Ca2MnAs2 in Ibam, (021) surface, from the bulk band edges
functional: ML-r2SCAN
ionization energy: 3.26 eV

interface between W(110) and SnO<sub>2</sub>(101)
functional: ML-r²SCAN+rVV10
remark: this method failed a lab check
interfacial work of separation: 3.67 J/m^2

zirconium(IV) nitride in C2/m, monoclinic
functional: ML-r2SCAN
static k value: 55.2

CaTi2O2(PO4)2 in P21/c
functional: ML-r²SCAN and HSE06
high-frequency dielectric constant ε<sub>∞</sub>: 3.43